Estimated by a model fitted to DFT

silicon, As_Si-Co_i complex by ML-estimated HSE06 => pair binding energy at total charge 0 0.22 eV